# Estimates from a network trained on simulations for possibly hypothetical materials (not calculations)

La2SiO4Te (space group Pbcm) by ML-r²SCAN → phonon contribution to the static permittivity 15.3
C10H6O4 (space group P21/c) by ML-r2SCAN and r2SCAN+rVV10 → phonon contribution to the static permittivity 1.12
nickel zirconium titanium oxide Ni5Zr3Ti2O15 (space group C2) by ML-r²SCAN → phonon contribution to the static permittivity 17.5
CaAl(BO3)F2 (space group P63/m) by ML-r²SCAN → phonon contribution to the static permittivity 5.7
BaZr(AsO4)2 (space group I-4m2) by ML-r²SCAN → phonon contribution to the static permittivity 8.6
BaCaF4 (space group I41/amd) by ML-r²SCAN → phonon contribution to the static permittivity 6.6
magnesium yttrium oxide MgY2O4 (space group Pnma) by ML-r²SCAN → phonon contribution to the static permittivity 14.1
CsGeClF2 (space group P2_1/m) by ML-r2SCAN+U and HSE06 → phonon contribution to the static permittivity 4.7